ML-r2SCAN predicts that rhombohedral Sr3InB3O9 [#148] has an elastic stiffness constant C44 of 46.8 GPa.

ML-r2SCAN predicts that La3Pd2V3 [Cmcm] has a worst-axis ρ0λ of 45.3 ×10⁻¹⁶ Ω m².

ML-r2SCAN gives tetragonal Ga3Ni4Ba2Si [#115] a DOS at the Fermi level of 0.62 per eV per atom.

ML-r2SCAN predicts that CsFeUO2(PO4)2 [P-1] has an IIR of the strongest band of 2782 km/mol.

ML-r2SCAN predicts that rhombohedral In2MgCO6 [#146] has a largest longitudinal component of the piezoelectric stress tensor in any direction of 0.82 C m⁻².

ML-r2SCAN predicts that tetragonal Si3AgZn2 [#123] has a reflectivity for light of wavelength 550 nm of 56.6 %.

ML-r2SCAN with HSE06 band edges gives a substitutional Nb impurity at the Ti site in orthorhombic PZT 20/80 [#35] (growth conditions giving the lowest defect formation energy) (remark: further charges may be stable) a formation energy E_f of the defect with charge 0 for a Fermi level at the top of the valence band of 1.57 eV.

ML-r2SCAN predicts that triclinic Ba3TeRu2O12 [#1] has an estimated minimum direct band gap of 0.54 eV.

ML-r2SCAN+U predicts that triclinic W2Mn9TaMg12O30 [#1] has a volume magnetization μ0M of 0.040 T.

ML-r2SCAN gives ScZn7CoCu5Pt2 [R3m] a cohesion energy of 3.38 eV per atom.

ML-r2SCAN+U predicts that orthorhombic Nb3O2F5 [#71] (calculated at 300 K) has a Γ_4ph as a percentage of Γ_total for heat-carrying phonons of 7.3.

ML-r2SCAN predicts that monoclinic GaBeAuSe3 [#8] has an effective g33 along the optimum direction of 34 mV m/N.

ML-r2SCAN gives tetragonal LiPd9Y2 [#123] a volume per atom of 16.2 A^3/atom.

ML-r2SCAN + SOC gives orthorhombic Ag8GeS6 [#66] a magnitude of the conduction-band spin splitting of 0.0 meV.

ML-r2SCAN shifted to the HSE06 gap predicts that Sr3(BO3)(PO4) [P63mc] has an optical absorption coefficient for vertical transitions at a wavelength of 589 nm of 0.0 per μm.

ML-r2SCAN predicts that Y2Rh4Ga3 [Cmce] has a spectral extent of optical hyperbolicity of 0.000 eV.

ML-r2SCAN gives Sr6Fe5 [Pmna] an ε1 at 633 nm of -0.3.

ML-r2SCAN predicts that La2Pd3CuGe4 [P-4m2] has a maximum plasma energy ħω_p of 5.28 eV.

ML-DD-r2SCANH with spin-orbit coupling gives triclinic C12H14Cl2N2OS [#2] an offset of the lowest direct gap above the band gap computed with DD-r²SCANH of 0.045 eV.

ML-HSE06 gives Na2Ti3O7-type lithium trititanate an electronic polarisability of 16.0 Å³ per formula unit.

ML-r2SCAN predicts that orthorhombic AuRh4Cu3Al4Sc3Zr [#38] has an estimated band gap including spin-orbit coupling of 0.00 eV.

ML-r2SCAN predicts that tetragonal Au2IrSc [#123] has an imaginary part of the interband dielectric function at 0.5 eV of 8.1.

ML-r2SCAN gives cubic CoErP [#216] (remark: 4f moments left out) a maximum local moment m_max of 1.04 Bohr magnetons.

ML-r2SCAN gives rhombohedral AlTi2Pd4Y [#166] an average elastic wave velocity vm of 2.48 km/s.